Neural-network predictions

When In2SnSbSe4 [P2/m] is calculated with ML-r2SCAN+rVV10 (remark: probably metallic, and in good metals electrons carry most of the heat), the minimum lattice thermal conductivity is 0.474 W/(m K).